Estimates for ideal, clean interfaces

ML-r2SCAN+rVV10 gives hexagonal V<sub>2</sub>AlC(0001)/cubic Cu<sub>3</sub>VS<sub>4</sub>(110) (remark: this method failed a lab check: work of separation) a work of separation of 2.8 J/m².
ML-r2SCAN+rVV10 gives tetragonal MgF<sub>2</sub>(110)/cubic CuI(110) a work of separation of 0.2 J/m².
ML-r2SCAN+rVV10 predicts that B2 HoHg(111)/cubic LaMg<sub>2</sub>(100) has a work of separation of 2.1 J/m².
ML-r2SCAN+rVV10 predicts that trigonal SrMg<sub>2</sub>Sb<sub>2</sub>(0001)/tetragonal CuAlS<sub>2</sub>(101) has a work of separation of 0.7 J/m².
ML-r2SCAN+rVV10 predicts that cubic ZrB<sub>12</sub>(111)/zircon TbVO<sub>4</sub>(110) (remark: this method failed a lab check: work of separation) has a work of separation of 1.5 J/m².
ML-r2SCAN+rVV10 gives P-AuBr(001)/tetragonal MnO<sub>2</sub>(100) a work of separation of 0.3 J/m².
ML-r2SCAN+rVV10 gives P-31m SrSb2O6(11-20) on Pnma TcP3(100) a work of separation of 1.9 J/m².
ML-r2SCAN+rVV10 gives a Ce(001) coating on N-terminated Ti<sub>3</sub>AlN(111) (antiperovskite type) (remark: this method has passed no lab check, and failed one on pairs that react) a work of separation of 3 J/m².